Q: What does ML-r2SCAN meta-GGA give for SrAg4Bi in F-43m?
A: The Im ε_inter at ħω = 1.25 eV is 25.4.

Task: estimate the ML-r2SCAN meta-GGA result for Hf2Zr4Ti in C2/m.
Answer: Im ε_inter at ħω = 1.25 eV 35.5

Task: estimate the ML-r2SCAN meta-GGA result for Ta3V3Tc in P4/nmm.
Answer: Im ε_inter at ħω = 1.25 eV 30.7

Task: estimate the ML-r2SCAN meta-GGA result for Ba3Rh7P2 in R-3m.
Answer: Im ε_inter at ħω = 1.25 eV 27.3

Q: What does ML-r2SCAN meta-GGA give for Fe2PdSn in P4/mmm?
A: The Im ε_inter at ħω = 1.25 eV is 24.7.

Task: estimate the ML-r2SCAN meta-GGA result for Mn3Co4Al in I4/mmm.
Answer: Im ε_inter at ħω = 1.25 eV 19.4

Q: What does ML-r2SCAN meta-GGA give for FrAu in Cmcm?
A: The Im ε_inter at ħω = 1.25 eV is 5.54.

Task: estimate the ML-r2SCAN meta-GGA result for Ta3Ru2 in P4/mmm.
Answer: Im ε_inter at ħω = 1.25 eV 30.7

Q: What does ML-r2SCAN meta-GGA give for Hf2AlIr in P4/mmm?
A: The Im ε_inter at ħω = 1.25 eV is 29.2.

Q: What does ML-r2SCAN meta-GGA give for Mg4Pd3 in R-3?
A: The Im ε_inter at ħω = 1.25 eV is 10.2.

Q: What does ML-r2SCAN meta-GGA give for TaNi4Mn in Cmcm?
A: The Im ε_inter at ħω = 1.25 eV is 36.7.

Task: estimate the ML-r2SCAN meta-GGA result for Li3Zr24MnZn3Ag in Amm2.
Answer: Im ε_inter at ħω = 1.25 eV 40.1